Properties predicted by machine learning for known or invented materials (not calculations).

amorphous Si71S29 was studied in ML-r²SCAN with HSE06's shift (remark: a learned potential made the glass; this method failed a lab check), where its estimated Tauc-plot optical bandgap equals 1.6 eV.

melt-quenched amorphous Te₀.₆W₀.₂₅Hf₀.₁Zr₀.₀₅O₂.₂₅ was studied in ML-r²SCAN with HSE06's shift (remark: a learned potential made the glass; this method failed a lab check), where its estimated Tauc-plot optical bandgap equals 3.7 eV.

Within ML-r²SCAN with HSE06's shift, melt-quenched amorphous Hf₀.₈₇Si₀.₀₈La₀.₀₅O₁.₉₇₅ (remark: a learned potential made the glass; this method failed a lab check) is found to have an estimated Tauc-plot optical bandgap of 5.6 eV.

melt-quenched amorphous B₀.₃₃Si₀.₂₉Ca₀.₂₂Y₀.₁₆O₁.₅₃₅ was studied in ML-r²SCAN with HSE06's shift (remark: a learned potential made the glass; this method failed a lab check), where its estimated Tauc-plot optical bandgap equals 6.6 eV.

Within ML-r²SCAN with HSE06's shift, amorphous Si37B36Al27 oxynitride with 30% N (remark: a learned potential made the glass; this method failed a lab check) is found to have an estimated Tauc-plot optical bandgap of 5.5 eV.

Within ML-r²SCAN with HSE06's shift, amorphous Si59Al41 oxynitride with 60% N (remark: a learned potential made the glass; this method failed a lab check) is found to have an estimated Tauc-plot optical bandgap of 4.9 eV.

melt-quenched amorphous Zr₀.₆₃Nb₀.₂₁Ti₀.₁₆O₂.₁₀₅ was studied in ML-r²SCAN with HSE06's shift (remark: a learned potential made the glass; this method failed a lab check), where its estimated Tauc-plot optical bandgap equals 4.3 eV.

Within ML-r²SCAN with HSE06's shift, amorphous Zr49Si21K15Y15 oxide (remark: a learned potential made the glass; this method failed a lab check) is found to have an estimated Tauc-plot optical bandgap of 5.4 eV.